Estimates, from a fitted model

For each compound: ML-estimated bandgap [electron volts]; ML-estimated melting point [K]
SnCo3Sr5S3O7: 1.7 1677
SrBi0.3Gd0.7BS4: 2.4 1359
BiLi3O4: 2.9 1312
Tl0.0468Zn0.8883Cu2.214Sn1.019Se4 (space group I-4): 1.0 1076
Si0.75Ge0.25O2: 7.3 1356
Al0.07Ga0.93As: 1.5 1394
NaGaGe2Se6: 2.4 890
Al3Sr3As5: 1.5 1616
Ge0.1Si0.9Br4 (space group P2_1/c): 4.3 307
BeTm3Li3S7: 3.3 1608
AlCdBrS2: 3.1 1061
Hg4K10Ge4S17: 2.8 984
KLiGa2Se4: 2.9 1021
Mn3Sc2Mg6Na2F26: 7.0 1176
Ba2GdCrTe5: 0.64 1451
MoCoCa2O6: 1.5 1782